# Approximate values from a learned model for real and hypothetical materials (not simulated directly)

Calculations on Hf6CoCN5 (P-6, No. 174) with ML-r2SCAN, from the Fermi surface yield a mean plasma frequency of 3.00 eV.
With ML-r2SCAN, we obtain for La2V4Tl3C3 (C2/c, No. 15) a plasma frequency of 1.80 eV.
With ML-r2SCAN, we obtain for Be2Ni6Pd (C2/m, No. 12) a plasma frequency of 4.31 eV.
With ML-r2SCAN, we obtain for NbAl18Fe3Mo3 (P4/nmm, No. 129) a plasma frequency of 1.78 eV.
Calculations on TiOs3B8 (P6_3/mmc, No. 194) with ML-r2SCAN yield a plasma energy in r2SCAN of 4.83 eV.
With ML-r2SCAN, we obtain for YReO4 (Cmcm) a plasma frequency of 2.42 eV.
With ML-r2SCAN, we obtain for Ru3Pt2 (P6_3/mmc, No. 194) a plasma frequency of 6.30 eV.
With ML-r2SCAN, we obtain for ZrIrB4 (Pbam) a plasma frequency of 3.53 eV.
Calculations on IrOsAu8 (Amm2, No. 38) with ML-r2SCAN yield a plasma frequency of 4.08 eV.
With ML-r2SCAN, we obtain for WGa4Pd3 (I4/mmm, No. 139) a plasma frequency of 4.55 eV.
Calculations on Ba3Sc3YSe8 (R-3m, No. 166) with ML-r2SCAN+rVV10 yield a plasma frequency of 2.69 eV.
With ML-r2SCAN, we obtain for NbMnFe4 (F-43m, No. 216) a plasma frequency of 3.34 eV.